Within ML-r2SCAN+rVV10, Hf2MgN2Se2 in Pc, no. 7 is found to have an electron band mass of 0.68 m_e.

V4ZnCuO12 in C2, no. 5 was studied in ML-r2SCAN+U, where its electron band mass equals 9.8 m_e.

TcY3O7 in C222_1, no. 20 was studied in ML-r2SCAN, where its electron band mass equals 2.42 m_e.

SnCdNa2I6 in R3, no. 146 was studied in ML-r2SCAN+rVV10, where its electron band mass equals 0.65 m_e.

Within ML-r2SCAN+rVV10, As2SSeI2 in Pm, no. 6 is found to have an electron band mass of 0.33 m_e.

MnBa2As2 in Ibam, no. 72 was studied in ML-r2SCAN+rVV10, where its electron band mass equals 0.53 m_e.

Na3SbO4 (sodium orthoantimonate) in I-43m, no. 217 was studied in ML-r2SCAN, where its electron band mass equals 0.42 m_e.

Within ML-r2SCAN+rVV10, SrY2S4 in Fd-3m is found to have an electron band mass of 0.60 m_e.

Ca4LuO(BO3)3 (lutetium calcium oxyborate) in Cm, no. 8 was studied in ML-r2SCAN, where its electron band mass equals 0.59 m_e.

Within ML-r2SCAN+rVV10, TiCs2Cl4F2 in I4/mmm, no. 139 is found to have an electron band mass of 7.1 m_e.

Zn3P2 (zinc phosphide) in R-3c, no. 167 was studied in ML-r2SCAN, where its electron band mass equals 0.240 m_e.

Within ML-r2SCAN, Ca3Sr9H2Br4N6 in Pna2_1, no. 33 is found to have an electron band mass of 1.02 m_e.

Within ML-r2SCAN, Y2Ca3N4 in Pnna, no. 52 is found to have an electron band mass of 0.40 m_e.

Within ML-r2SCAN, Na2AgPdF6 in P1 is found to have an electron band mass of 3.2 m_e.

Within ML-r2SCAN+U, V5MgO12 in P1, no. 1 is found to have an electron band mass of 5.2 m_e.

BeKP in P6_3/mmc, no. 194 was studied in ML-HSE06 with spin-orbit coupling where it matters, over all directions, where its electron band mass equals 0.65 m_e.

Na2RbGeF8 in P2/m, no. 10 was studied in ML-r2SCAN, where its electron band mass equals 19.1 m_e.

Within ML-r2SCAN, AlNa2KH6 in Pnnm, no. 58 is found to have an electron band mass of 0.50 m_e.

MgHg2CuF8 in I-4m2, no. 119 was studied in ML-r2SCAN, where its electron band mass equals 2.48 m_e.

Mo2AgSbO8 in C2/m, no. 12 was studied in ML-r2SCAN, where its electron band mass equals 2.49 m_e.

Within ML-r2SCAN+rVV10, AlHTe in C2, no. 5 is found to have an electron band mass of 0.42 m_e.

Within ML-r2SCAN+rVV10, Si2N3H (silicon nitride imide) in Cmc2_1, no. 36 is found to have an electron band mass of 0.49 m_e.

Within ML-r2SCAN, KCd2AcF8 in C2/c is found to have an electron band mass of 0.58 m_e.

cubic potassium hexafluorogermanate was studied in ML-r2SCAN, where its electron band mass equals 0.67 m_e.

Within ML-r2SCAN+U, Mo2In3Ti3ScSr3O18 in P1, no. 1 is found to have an electron band mass of 0.99 m_e.

Within ML-r2SCAN, Zn2NaK3Si2 in Pm, no. 6 is found to have an electron band mass of 0.71 m_e.

PdLu2Cs4F12 in I4_1/amd, no. 141 was studied in ML-r2SCAN+U, where its electron band mass equals 19.2 m_e.

Within ML-r2SCAN, MnGeP2Se8 in P1, no. 1 is found to have an electron band mass of 1.44 m_e.

LiSbNO3F3 in Immm, no. 71 was studied in ML-r2SCAN, where its electron band mass equals 5.2 m_e.

Within ML-r2SCAN+rVV10, Hg3As4O8 in P2_1/c, no. 14 is found to have an electron band mass of 0.86 m_e.

HgCuTl6Mn3Br15 in P-1, no. 2 was studied in ML-r2SCAN+U+rVV10, where its electron band mass equals 3.6 m_e.

Li6NBr3 in P2_1/c, no. 14 was studied in ML-r2SCAN, where its electron band mass equals 0.39 m_e.